Estimates, from a fitted model

For each compound: ML-estimated bandgap [eV]; ML-estimated Debye temperature [kelvins]; ML-estimated formation enthalpy [eV/atom]
Rb2H3.8Cl0.2Pd | 3.4 177 -0.44
Li6Cu4C6O19 | 3.2 455 -1.7
Ge0.26Sn0.74S | 1.3 228 -0.50
K0.3Na0.7Sb | 0.79 172 -0.38
K0.3Na0.7AlPO4F | 8.3 635 -3.1
Na0.94Ag0.06VS3 | 1.2 240 -1.0
Ge3Y2.5Sc0.5O10.5 | 5.4 506 -2.9
NBr3 | 2.8 121 0.20